ML-r2SCAN+rVV10 predicts that the (202̄1) K₄SbAs₃ surface (P6̄2m) has a surface formation energy of 0.4 J/m^2.